1. La2Ni3In5 (Cmc21): ML-r2SCAN ω_p 2.68 eV
2. Ru₂Si (Pm3̄, cubic): ML-r²SCAN, from the Fermi surface average Drude plasma frequency 3.37 eV